Rough figures, taken from calculations and perturbed at random

baddeleyite-type HfO2, titanium–oxygen defect pair (Ti_Hf–O_i) / approximate DFT-HSE06 / binding energy of the complex (> 0 is attractive) for Ti_Hf[-] + O_i[2-] → (Ti_Hf-O_i)[3-] 0.17 eV